# ML estimates for known or invented materials (not calculations)

1. K2SCl6 in R-3m: ML-r2SCAN+rVV10 (remark: without LO-TO splitting) highest-frequency Γ mode without LO–TO splitting 362 cm-1
2. YMg4In2 in P42/mnm: ML-r2SCAN meta-GGA (remark: without LO-TO splitting) highest-frequency Γ mode without LO–TO splitting 271 cm-1
3. Tl3AgTe2 in Im-3m: ML-r2SCAN meta-GGA (remark: without LO-TO splitting) highest-frequency Γ mode without LO–TO splitting 115 cm-1
4. SrScF5 in C2/c, #15: ML-r2SCAN+U (remark: without LO-TO splitting) highest-frequency Γ mode without LO–TO splitting 538 cm-1
5. LiZnCdInAs3P in Pmm2: ML-r2SCAN meta-GGA (remark: without LO-TO splitting) highest-frequency Γ mode without LO–TO splitting 371 cm-1
6. Sr6Ca5AlNi12Pt in Fm-3, #202: ML-r2SCAN meta-GGA (remark: without LO-TO splitting) highest-frequency Γ mode without LO–TO splitting 293 cm-1
7. SbAsOSeS in P2_1/c, #14: ML-r2SCAN meta-GGA (remark: without LO-TO splitting) highest-frequency Γ mode without LO–TO splitting 662 cm-1
8. Al2SiW9S22 in C2/m, #12: ML-r2SCAN meta-GGA (remark: without LO-TO splitting) highest-frequency Γ mode without LO–TO splitting 491 cm-1
9. Ca4As2Se in I-42d, #122: ML-r2SCAN meta-GGA (remark: without LO-TO splitting) highest-frequency Γ mode without LO–TO splitting 234 cm-1
10. BaZnMnF6 in P312, #149: ML-r2SCAN+U+rVV10 (remark: without LO-TO splitting) highest-frequency Γ mode without LO–TO splitting 433 cm-1
11. Be2Zn3CdO6 in P-6m2: ML-r2SCAN+rVV10 (remark: without LO-TO splitting) highest-frequency Γ mode without LO–TO splitting 850 cm-1
12. BaMo(PO4)2 in R-3: ML-r2SCAN+U (remark: without LO-TO splitting) highest-frequency Γ mode without LO–TO splitting 1164 cm-1
13. Sr2InGaIr2O10 in Cm, #8: ML-PBEsol+U (remark: without LO-TO splitting) highest-frequency Γ mode without LO–TO splitting 734 cm-1
14. BiCoO(PO4) in P21/c: ML-r2SCAN+U (remark: without LO-TO splitting) highest-frequency Γ mode without LO–TO splitting 1087 cm-1
15. Ca4SbPO in I4mm, #107: ML-r2SCAN meta-GGA (remark: without LO-TO splitting) highest-frequency Γ mode without LO–TO splitting 395 cm-1
16. Ti2OBr5 in P1: ML-r2SCAN+U (remark: without LO-TO splitting) highest-frequency Γ mode without LO–TO splitting 611 cm-1
17. SrMnSn2O6 in C2/c, #15: ML-r2SCAN+U (remark: without LO-TO splitting) highest-frequency Γ mode without LO–TO splitting 702 cm-1
18. La7Gd9Si8O40 in P1, #1: ML-r2SCAN meta-GGA (remark: without LO-TO splitting) highest-frequency Γ mode without LO–TO splitting 988 cm-1
19. CuPtO3 in R-3, #148: ML-r2SCAN meta-GGA (remark: without LO-TO splitting) highest-frequency Γ mode without LO–TO splitting 625 cm-1
20. GaAlTeSe6 in P4_2nm, #102: ML-r2SCAN meta-GGA (remark: without LO-TO splitting) highest-frequency Γ mode without LO–TO splitting 331 cm-1
21. beryllium aluminate in P4_2/mnm, #136: ML-r2SCAN meta-GGA (remark: without LO-TO splitting) highest-frequency Γ mode without LO–TO splitting 916 cm-1
22. ZnInAlTe3Se in P1, #1: ML-r2SCAN+rVV10 (remark: without LO-TO splitting) highest-frequency Γ mode without LO–TO splitting 336 cm-1
23. Sr3GaWO7 in I4mm, #107: ML-r2SCAN meta-GGA (remark: without LO-TO splitting) highest-frequency Γ mode without LO–TO splitting 799 cm-1
24. Ti5UO13 in P2_1/c, #14: ML-HSE06 hybrid DFT (remark: without LO-TO splitting) highest-frequency Γ mode without LO–TO splitting 892 cm-1